Machine-learning estimates, not calculations

surrogate HSE06 predicts that the nearest-neighbour configuration of one Ag atom in place of a host Si atom and a single Ge atom replacing Si in silicon has a binding energy (positive if they attract) (Ag_Si(-1) + Ge_Si(0) → Ag_Si–Ge_Si(-1)) of 0.11 eV. ML-predicted r2SCAN gives interstitial W in the +4 charge state in Ga2O3 (β-phase) an activation energy for migration of 1.38 eV. ML-HSE06 predicts that a vacancy left by a missing Sn atom with a single Fe interstitial as its nearest neighbour in rutile SnO2 has a binding energy of the +1 complex of 4.09 eV. ML-r2SCAN gives the -3 state of Mn_In bound to a nearest-neighbour In vacancy in bixbyite In2O3 an activation energy for migration of 2.08 eV. surrogate r2SCAN predicts that niobium migration by the vacancy mechanism in SiC [P63mc] (4H, on Si's site, paired with a vacancy of Si, charge +2) has a hopping barrier for long-range diffusion of 5.35 eV. estimated HSE06 gives a nearest-neighbor pair of a Co atom at an interstitial site and substitutional Mo on the Hf sublattice in HfO2 [Pca21] a binding energy of the pair in charge state +3 of 0 eV. ML-estimated HSE06 gives one Be atom in place of a host Ga atom directly beside Te at a site normally held by N in wurtzite GaN a binding energy with pair and constituents neutral of 4.34 eV. ML-predicted HSE06 predicts that N on O's site next to Si on La's site in hexagonal La2O3 (remark: shallow levels aren't counted) has a transition level above valence band (0/-2) of 4.75 eV.